Estimates, from a fitted model

Columns: ML-estimated band gap [electronvolts]; ML-estimated Debye temperature [kelvins]; ML-estimated enthalpy of formation ΔH_f [eV/atom]
Sr$_3$N$_{0.92}$O$_{0.06}$Sb$_{0.99}$V$_{0.01}$: 1.1, 290, -1.14
CuZn$_2$AlSe$_4$: 2.4, 270, -0.83
Ge0.05Sn0.95Te2: 0.35, 160, -0.22
Cs3Bi1.11Sb0.89Br9 (P-3m1): 2.4, 130, -1.32
As$_2$Te$_{0.6}$S$_{2.4}$ (R$\bar{3}$m, rhombohedral): 1.4, 220, -0.15
BaGa$_{1.9}$In$_{0.1}$SnSe$_6$: 2.1, 200, -1.01
KSbSe$_2$O$_7$: 4.3, 280, -1.37
Pb$_{0.25}$Hg$_{0.75}$Te$_{0.5}$Se$_{0.35}$S$_{0.15}$: 0.69, 120, -0.23
Ga$_2$Ag$_{0.2}$Cu$_{0.8}$S$_{3.5}$: 2.4, 320, -0.80
Tl$_{0.0336}$Cu$_{0.3864}$Sb$_2$Se$_3$: 0.9, 180, -0.25
Sr$_2$HfO$_4$: 5.5, 440, -3.54
EuSiHgS$_4$: 2.5, 220, -1.22
Sr$_{0.2}$Ca$_{0.8}$BiO$_3$: 1.8, 370, -2.07
Li0.25Tl0.75BiTe3: 0.30, 140, -0.26
Y(NdSe$_2$)$_3$: 1.5, 240, -2.15
TiY$_2$CO$_7$: 3.8, 500, -3.18
CsSn$_{0.98}$Pt$_{0.02}$IBr$_2$: 1.6, 130, -1.25
In$_8$Cl$_2$O$_{11}$: 3.2, 350, -1.82
Cs$_{0.8}$Rb$_{1.2}$Ge$_2$TeBr$_4$: 2.0, 140, -1.09
Tl$_{1.8}$K$_{0.2}$Hg$_3$Te$_4$: 0.9, 110, -0.25
Ba$_2$PF: 1.5, 220, -2.29
BaP$_4$S$_4$: 2.6, 240, -0.80
Zn$_4$Cu$_5$Se$_3$O$_{18}$: 2.7, 360, -1.12
Ag$_2$CuPSe$_4$: 1.5, 180, -0.19